Output of a DFT surrogate for possibly hypothetical materials.

We ran ML-r2SCAN+rVV10 on HgIn<sub>2</sub>Te<sub>4</sub> in #19 (at 300 K) and found that its lattice thermal conductivity without isotope scattering is 0.85 W/(m K).

We ran ML-r²SCAN on NaClO2F2 in Cmcm (at 300 K) and found that its lattice thermal conductivity without isotope scattering is 1.42 W/(m K).

When Fe<sub>11</sub>O<sub>16</sub> in #9 (temperature: 300) is calculated with ML-r²SCAN, the lattice contribution to the thermal conductivity at 300 K (directional average, single isotope per element, r2SCAN + BTE) is 4.7 W/(m K).

When Mn<sub>3</sub>VW<sub>2</sub>O<sub>12</sub> in #58 (temperature: 300) is calculated with ML-r²SCAN, the lattice contribution to the thermal conductivity at 300 K (directional average, single isotope per element, r2SCAN + BTE) is 2.55 W/(m K).

When CaTi4(AsO4)6 in P312 is calculated with ML-r²SCAN, the lattice contribution to the thermal conductivity at 300 K (directional average, single isotope per element, r2SCAN + BTE) is 1.55 W/(m K).

We ran ML-r²SCAN on Hf<sub>3</sub>Co<sub>2</sub>Cu<sub>2</sub>Sb<sub>4</sub> in #35 and found that its lattice contribution to the thermal conductivity at 300 K (directional average, single isotope per element, r2SCAN + BTE) is 4.9 W/(m K).

We ran ML-r²SCAN on Pr<sub>3</sub>WO<sub>6</sub>F<sub>3</sub> in #176 (at 300 K) and found that its lattice thermal conductivity without isotope scattering is 3.4 W/(m K).

We ran ML-r2SCAN+rVV10 on BaCuScS<sub>3</sub> in #63 (at 300 K) and found that its lattice thermal conductivity without isotope scattering is 3.4 W/(m K).

When Ba<sub>4</sub>GeN<sub>4</sub> in #14 is calculated with ML-r²SCAN, the lattice contribution to the thermal conductivity at 300 K (directional average, single isotope per element, r2SCAN + BTE) is 0.97 W/(m K).

We ran ML-r2SCAN+rVV10 on In<sub>4</sub>Bi<sub>2</sub>AsO<sub>5</sub>F<sub>11</sub> in #9 (at 300 K) and found that its lattice thermal conductivity without isotope scattering is 1.37 W/(m K).

When RbC<sub>3</sub>O<sub>3</sub>N<sub>7</sub> in #29 is calculated with ML-r²SCAN, the lattice contribution to the thermal conductivity at 300 K (directional average, single isotope per element, r2SCAN + BTE) is 0.89 W/(m K).

We ran ML-r2SCAN+rVV10 on ScGaGe<sub>2</sub>Te<sub>6</sub> in #146 (temperature: 300) and found that its lattice contribution to the thermal conductivity at 300 K (directional average, single isotope per element, r2SCAN + BTE) is 1.64 W/(m K).

We ran ML-r²SCAN on ordered Cd<sub>0.2</sub>Zn<sub>0.8</sub>O in #31 (at 300 K) and found that its lattice thermal conductivity without isotope scattering is 13.1 W/(m K).

When La2OSeF2 in P63/m (at 300 K) is calculated with ML-r²SCAN, the lattice thermal conductivity without isotope scattering is 2.98 W/(m K).

When BaAu3GaS4 in I41/acd is calculated with ML-r²SCAN, the lattice contribution to the thermal conductivity at 300 K (directional average, single isotope per element, r2SCAN + BTE) is 0.83 W/(m K).

We ran ML-r2SCAN+rVV10 on Ca2(SO4)(OH)2 in P4/mnc (at 300 K) and found that its lattice thermal conductivity without isotope scattering is 2.71 W/(m K).

We ran ML-r²SCAN on Tl<sub>2</sub>CrO<sub>4</sub> in #12 (temperature: 300) and found that its lattice contribution to the thermal conductivity at 300 K (directional average, single isotope per element, r2SCAN + BTE) is 0.68 W/(m K).

We ran ML-r²SCAN on Ba<sub>12</sub>Mg<sub>3</sub>Al<sub>2</sub>N<sub>12</sub> in #4 and found that its lattice contribution to the thermal conductivity at 300 K (directional average, single isotope per element, r2SCAN + BTE) is 1.17 W/(m K).

We ran ML-r2SCAN+rVV10 on Sb<sub>2</sub>O<sub>5</sub> in #15 (at 300 K) and found that its lattice thermal conductivity without isotope scattering is 17.4 W/(m K).

When MgSnTeO6 in P-31c (at 300 K) is calculated with ML-r²SCAN, the lattice thermal conductivity without isotope scattering is 9.4 W/(m K).

We ran ML-r2SCAN+rVV10 on MgHgMn2Te4 in I-42m and found that its lattice contribution to the thermal conductivity at 300 K (directional average, single isotope per element, r2SCAN + BTE) is 1.77 W/(m K).

When TiS<sub>2</sub>O<sub>6</sub> in #12 (at 300 K) is calculated with ML-r2SCAN+U, the lattice thermal conductivity without isotope scattering is 2.27 W/(m K).

When C<sub>6</sub>H<sub>6</sub>N<sub>2</sub>O<sub>4</sub>S in #4 (temperature: 300) is calculated with ML-r2SCAN+rVV10, the lattice contribution to the thermal conductivity at 300 K (directional average, single isotope per element, r2SCAN + BTE) is 1.47 W/(m K).

We ran ML-r2SCAN+D4 on BeGa<sub>2</sub>S<sub>4</sub> in #121 and found that its lattice contribution to the thermal conductivity at 300 K (directional average, single isotope per element, r2SCAN + BTE) is 23.9 W/(m K).

When Rb<sub>3</sub>Ti<sub>2</sub>TlTe<sub>6</sub> in #148 (temperature: 300) is calculated with ML-r2SCAN+rVV10, the lattice contribution to the thermal conductivity at 300 K (directional average, single isotope per element, r2SCAN + BTE) is 0.323 W/(m K).

We ran ML-r²SCAN on ordered Ge<sub>0.1</sub>Si<sub>0.9</sub> in #81 (at 300 K) and found that its lattice thermal conductivity without isotope scattering is 68 W/(m K).

When InAsSe<sub>4</sub> in #13 is calculated with ML-r²SCAN, the lattice contribution to the thermal conductivity at 300 K (directional average, single isotope per element, r2SCAN + BTE) is 1.11 W/(m K).

When AgCdFeF<sub>6</sub> in #63 (at 300 K) is calculated with ML-r2SCAN+U, the lattice thermal conductivity without isotope scattering is 1.28 W/(m K).

We ran ML-r²SCAN on Ac<sub>3</sub>Sc<sub>3</sub>Si<sub>3</sub>S<sub>2</sub>O<sub>21</sub> in #139 (temperature: 300) and found that its lattice contribution to the thermal conductivity at 300 K (directional average, single isotope per element, r2SCAN + BTE) is 4.2 W/(m K).

We ran ML-r²SCAN on RbCuTe in #198 (at 300 K) and found that its lattice thermal conductivity without isotope scattering is 0.62 W/(m K).

We ran ML-r²SCAN on Tl2AgIn3Pt4S12 in P21 and found that its lattice contribution to the thermal conductivity at 300 K (directional average, single isotope per element, r2SCAN + BTE) is 0.79 W/(m K).

When Gd<sub>3</sub>LuO<sub>6</sub> in #36 (at 300 K) is calculated with ML-r²SCAN, the lattice thermal conductivity without isotope scattering is 4.3 W/(m K).